Learned estimates of DFT results (not first-principles results).

According to ML-r²SCAN, Al2Ti3Zr3(0001) [P6_3/mcm, hexagonal] has a surface formation energy of 1.93 J/m^2.
At the ML-r²SCAN level, a film of V3Rh on ZnS(001) shows an interfacial energy of 1.00 J/m^2.
According to ML-r²SCAN+rVV10, the HfN(110)/Pd(001) interface (remark: this method failed a lab check) has a work of interfacial separation per unit area of 4.21 J/m^2.
At the ML-r²SCAN level, Nd2RhCu [P21/m] shows a ΔEf of -0.50 eV atom⁻¹.